ML estimates for materials that may not exist (not calculations).

Crystal & Space group & Theory & Bulk modulus [GPa] \\
\hline
Na7RaGa8O15N & P1 & ML-r2SCAN & 75 \\
V2Au & Fmmm & ML-r2SCAN & 148 \\